Estimates, from a fitted model

# ML-estimated work function [eV]; ML-estimated enthalpy of formation ΔH_f [eV per atom]
Yb0.78Te2Bi0.22Tl: 4.25 -0.87
PbBi0.31Sb1.69Te4: 5.06 -0.20
Cu0.7Pd0.3: 4.78 -0.11
Ga4Si (I4/mmm): 4.30 0.00
Ce0.5Ba0.5B6: 2.50 -0.50
Ca3GaCNH2 (Pnma): 2.79 -0.66
VBr: 4.30 -0.91
Ce0.8Sm0.2B6.2: 2.62 -0.53
La0.47Sr0.53B6: 2.63 -0.46
La0.2Ca0.8B6: 2.63 -0.44
AlS2: 5.24 -1.06
Fe0.98Pt0.02: 4.53 0.01
CaO6: 5.51 -0.84
NdV3Pt5: 4.30 -0.64
K3Zr4Cu2F23: 5.35 -3.46
Tl2S3: 4.49 -0.24
AlMo (P-6m2): 4.35 -0.28
CsSe2: 3.73 -0.80
Sr1.7La1.3Mn2O7: 3.99 -2.90
SnPbS1.92O0.08: 4.40 -0.54
F: 6.54 -0.22
Fe0.94Ir0.06: 4.35 0.00
MnS3F: 5.25 -0.96
BaAg3S3: 4.51 -0.82